Estimated by a model fitted to DFT

Formula	Space group	Case	Theory	Remark	Result
zircon, ZrSiO4	-	Ge on Si's site next to Zn on Zr's site	ML-HSE06	shallow levels aren't counted	charge transition level (-1/-2) below the conduction band minimum 5.17 eV
cubic GaAs	-	interstitial F atom and the Si_As substitutional defect on neighbouring sites	ML-estimated HSE06	shallow levels aren't counted	depth of the 0/-2 level below the CBM 0.54 eV
zinc-blende AlAs	-	In_Al-Mn_Al pair	ML-estimated HSE06	shallow levels aren't counted	charge transition level (+1/0) below the conduction band minimum 1.83 eV
hexagonal GaN	-	substitutional Li on the Ga site directly beside substitutional Ag on the Ga site	ML-predicted HSE06	shallow levels aren't counted	depth of the -3/-4 level below the CBM 0.28 eV
α-quartz SiO2	-	Cd_Si substitutional defect immediately neighbouring a single Fe atom replacing Si	ML-estimated HSE06	shallow levels aren't counted	distance of the -1/-2 level below the conduction band 4.62 eV
tetragonal SrTiO3	I4/mcm	Ba_Ti-C_i pair	ML-HSE06	shallow levels aren't counted	-1/-2 transition level relative to the CBM (downward) 0.51 eV
monoclinic ZrO2	P21/c	1NN complex of an interstitial Li atom with Nb occupying one Zr site	ML-predicted HSE06	shallow levels aren't counted	distance of the +2/+1 level below the conduction band 1.64 eV
rock-salt MgO	-	vacancy of Mg next to interstitial Cu	surrogate HSE06	shallow levels aren't counted	transition level below conduction band (0/-1) 2.98 eV